## interface of KTa₀.₇₅Nb₀.₂₅O₃ with SrHf₀.₅Sn₀.₅O₃ grown on SrSnO₃(001)
an ML model of a dielectric-dependent hybrid + spin-orbit coupling results
remark: this method failed a lab check
conduction band offset Ec(SrHf₀.₅Sn₀.₅O₃) − Ec(KTa₀.₇₅Nb₀.₂₅O₃): 2.88 eV

## Be2GeS4 (space group I-4), Ge vacancy, in the growth that favours it most
ML-r²SCAN with HSE06 band edges results
remark: further charges may be stable
formation energy with the Fermi level at midgap: 2.78 eV

## Cu₃W/a-Al₂O₃ interface
ML-DFT (r2SCAN) results
remark: a learned potential made the glass; this method failed a lab check
effective work function of the metal on the dielectric: 4.04 eV

## C15H14BrSrO4 (space group P1)
ML-r²SCAN+rVV10 results
shear modulus G: 6.4 GPa

## P in Al at 400 K
ML-DFT (r2SCAN) results
GB segregation free energy: -0.63 eV

## Ti₅Sn₄ intermetallic (space group P4₁2₁2), Sn and Ti on each other's sites, charge: 0
ML-DFT (r2SCAN) results
antisite pair formation energy (nearby sites): 2.37 eV

## K4Au3F10 (space group I4/mmm)
ML-DFT (r2SCAN) results
predicted Eg: 0.00 eV

## AlGaAs₂ (001)–ScGe interface
ML-DFT (r2SCAN) results
interface energy E_int: -0.20 J/m2

## lithium niobium oxide (LiNbO₃) (space group R3c), tungsten substitutional on niobium
ML-DD-RSH-CAM results
remark: further charges may be stable
(+/0) defect level above the top of the valence band: 4.76 eV

## Sb (0001)/Zr-terminated CaZrO₃ (010) (orthorhombic perovskite type)
ML-r²SCAN+rVV10 with HSE06 band edges results
Schottky barrier to the conduction band: 3.02 eV

## lanthanum cobalt boride (LaCo₁₂B₆) (space group R3̄m), (0001) facet
ML-DFT (r2SCAN) results
workfunction: 3.59 eV

## Ba₂CaBi₂ intermetallic (space group Cmc2₁), gadolinium substitutional on calcium, at the chemical potential limit most favorable to the defect
ML-r²SCAN+rVV10 with HSE06 band edges results
remark: further charges may be stable
formation energy with the Fermi level at midgap: 0.31 eV

## copper nickel germanide (CuNi₅Ge₃) (space group P6₃/mcm), (101̄1) facet
ML-DFT (r2SCAN) results
workfunction: 4.71 eV

## InP–a-Nb₂Os₂O₉ interface
ML-r²SCAN with hybrid band edges results
remark: a learned potential made the glass; this method failed a lab check
conduction band offset Ec(Nb₂Os₂O₉) − Ec(InP): 1.23 eV

## Pb (001)/BaO (110) (rock salt type)
ML-r²SCAN+rVV10 results
remark: this method failed a lab check
interface separation energy: 0.84 J/m2

## film of BaSb₂O₆ (101̄1) on TcP₃ (100)
ML-r²SCAN+rVV10 with HSE06 band edges results
valence band offset Ev(BaSb₂O₆) − Ev(TcP₃): -3.43 eV